# Approximate values from a learned model (not simulated directly)

KPrGeSe4 (P21), Vac_K by ML-r2SCAN+rVV10 with HSE06 band edges (remark: further charges may be stable; 4f levels left out) => acceptor ionization energy (0/−) 0.36 eV
platinum disulfide (P-3m1), As_S by ML-r2SCAN+rVV10 with HSE06 band edges (remark: further charges may be stable) => acceptor ionization energy (0/−) 0.18 eV
W2SeS3 (Pm), N_Se by ML-r2SCAN+rVV10 with HSE06 band edges (remark: further charges may be stable) => acceptor ionization energy (0/−) 0.12 eV
Cu2ReO4 (Fddd), Cu vacancy by ML-r2SCAN with HSE06 band edges (remark: further charges may be stable) => acceptor ionization energy (0/−) 0.36 eV
RbZrS2F (P21/m), Nb_Zr by ML-r2SCAN with HSE06 band edges (remark: further charges may be stable) => acceptor ionization energy (0/−) 2.48 eV
Ta9VO25 (I-4), Si_V by ML-DD-RSH-CAM (remark: further charges may be stable) => acceptor ionization energy (0/−) 1.66 eV
RuPSe (P21/c), Vac_Ru by ML-r2SCAN with HSE06 band edges (remark: further charges may be stable) => acceptor ionization energy (0/−) 0.53 eV
Mg2GeO4 (Fd-3m), N on O's site by ML-HSE (remark: further charges may be stable) => acceptor ionization energy (0/−) 3.12 eV
KMgF3 (Pm-3m), Pm on Mg's site by ML-DD-RSH-CAM (remark: further charges may be stable; 4f levels left out) => acceptor ionization energy (0/−) 9.34 eV
lanthanum borate (P21/m), Cl_O by ML-r2SCAN with HSE06 band edges (remark: further charges may be stable) => acceptor ionization energy (0/−) 4.49 eV
lithium ditungstate (P-1), Ta_W by ML-DD-RSH-CAM (remark: further charges may be stable) => acceptor ionization energy (0/−) 2.90 eV
HgGa4P4Se (R3m), C_P by ML-DD-RSH-CAM (remark: further charges may be stable) => acceptor ionization energy (0/−) 0.02 eV
lanthanum oxysulfate (C2/c), N_O by ML-r2SCAN with HSE06 band edges (remark: further charges may be stable) => acceptor ionization energy (0/−) 1.99 eV
CuInSiS4 (I-4), Vac_S by ML-DD-RSH-CAM (remark: further charges may be stable) => acceptor ionization energy (0/−) 3.10 eV
Au2O(SO3)2 (Pba2), F_O by ML-r2SCAN+rVV10 with HSE06 band edges (remark: further charges may be stable) => acceptor ionization energy (0/−) 2.07 eV
Au2O3 (Fdd2), Se on O's site by ML-r2SCAN with HSE06 band edges (remark: further charges may be stable) => acceptor ionization energy (0/−) 2.39 eV